ML-DFT (r2SCAN) predicts that the (114) surface of tetragonal LaTiGe (No. 139) has an isotropic surface stress f (tensile positive) of 0.96 N/m.
ML-DFT (r2SCAN) gives the (103) surface of Sr3In2O6 (I4/mmm) an isotropic surface stress f (tensile positive) of 0.36 N/m.
ML-DFT (r2SCAN) gives the (111) surface of cubic Mn<sub>2</sub>VGa (No. 225) an isotropic surface stress f (tensile positive) of 0.48 N/m.
ML-DFT (r2SCAN) gives the (103) surface of tetragonal Y<sub>3</sub>FeIn<sub>2</sub> (No. 123) an isotropic surface stress f (tensile positive) of 0.96 N/m.
ML-DFT (r2SCAN) gives the (01-11) surface of trigonal U<sub>4</sub>Ta<sub>4</sub>Te<sub>3</sub>Se<sub>3</sub>O<sub>2</sub> (No. 164) an isotropic surface stress f (tensile positive) of 0.88 N/m.
ML-DFT (r2SCAN) predicts that the (001) surface of Hf14Zr7Sc23Mn5 (Cmmm) has an isotropic surface stress f (tensile positive) of 1.03 N/m.
ML-DFT (r2SCAN) predicts that the (001) surface of orthorhombic barium monogermanide (No. 62) has an isotropic surface stress f (tensile positive) of 0.64 N/m.
ML-r2SCAN+rVV10 predicts that the (110) surface of orthorhombic Se<sub>3</sub>P<sub>4</sub> (No. 43) has an isotropic surface stress f (tensile positive) of 0.06 N/m.